Estimated by a model fitted to DFT

According to ML-predicted hybrid DFT (HSE06), a silicon–sodium defect pair (Si_C–Na_i) in 4H-SiC has an E_bind for Si_C (q = 0) + Na_i (q = +1) -> (Si_C-Na_i) (q = +1) (isolated defects minus complex) of 0.27 eV.
At the ML-predicted hybrid DFT (HSE06) level, a barium–nickel defect pair (Ba_Al–Ni_i) in alpha-Al2O3 in R-3c, rhombohedral shows an E_bind for neutral pair from neutral constituents (isolated defects minus complex) of 3.75 eV.
At the ML-hybrid DFT (HSE06) level, Be on C's site next to interstitial Cr in C in Fd-3m shows an E_bind for Be_C (q = -2) + Cr_i (q = +1) -> (Be_C-Cr_i) (q = -1) (isolated defects minus complex) of 3.57 eV.
At the ML-hybrid DFT (HSE06) level, Be on Hf's site next to Ti on Hf's site in HfZrO4 in Pc (an ordered alloy) shows an E_bind for Be_Hf (q = +1) + Ti_Hf (q = +1) -> (Be_Hf-Ti_Hf) (q = +2) (isolated defects minus complex) of 0.39 eV.
According to surrogate hybrid DFT (HSE06), a boron–manganese defect pair (B_Hf–Mn_Hf) in HfSiO4 in I4_1/amd, tetragonal has an E_bind for B_Hf (q = +1) + Mn_Hf (q = +1) -> (B_Hf-Mn_Hf) (q = +2) (isolated defects minus complex) of 0.37 eV.
At the estimated hybrid DFT (HSE06) level, interstitial H next to interstitial O in zinc-blende ZnSe in F-43m shows an E_bind for H_i (q = -1) + O_i (q = 0) -> (H_i-O_i) (q = -1) (isolated defects minus complex) of 0.28 eV.
According to ML-hybrid DFT (HSE06), interstitial Cu next to interstitial Cu in alpha-quartz SiO2 in P3221 has an E_bind for Cu_i (q = -1) + Cu_i (q = -1) -> (Cu_i-Cu_i) (q = -2) (isolated defects minus complex) of 0.05 eV.
At the ML-hybrid DFT (HSE06) level, cobalt in an interstitial position next to vanadium in an interstitial position in anatase TiO2 in I4_1/amd, tetragonal shows an E_bind for Co_i (q = +1) + vanadium_i (q = +1) -> (Co_i-vanadium_i) (q = +2) (isolated defects minus complex) of 0.14 eV.